Machine-learning estimates, not calculations

Calculations on C(0001) [P63/mmc] on top of CrB(010) [Cmcm] with ML-estimated r²SCAN+rVV10 yield a work of separation of 1.4 J/m². Calculations on a film of Sn(100) on zircon-structured YPO4(100) with ML-estimated r²SCAN+rVV10 (remark: this method failed a lab check: a work of adhesion's change between two substrates) yield a work of separation of 0.5 J/m². With ML-estimated r²SCAN+rVV10, we obtain for Ni3C(10-14) [R-3c] on top of V3S(110) [I-42m] a work of separation of 3.8 J/m². Calculations on TiC(100) [Fm-3m] on top of Na(110) [Im-3m] with ML-estimated r²SCAN+rVV10 yield a work of separation of 1 J/m².